Approximate values from a learned model for possibly hypothetical materials

When Na migration by the vacancy mechanism in Na2S3 (space group Cmc21) (charge: 1, path: the easiest) is calculated with ML-r²SCAN+rVV10 on a learned potential's paths, the diffusion barrier is 0.3 eV.

We ran ML-r²SCAN+U on a learned potential's paths on O vacancy (V_O) diffusion in copper niobate (space group Pbcn, #60) (ion charge: -2, path: the easiest) and found that its diffusion barrier is 0.9 eV.